Learned estimates of DFT results for real and hypothetical materials (not calculations).

We ran ML-r2SCAN on BaCu₄Ag (R3̄m, no. 166) and found that its plasma frequency is 4.3 eV.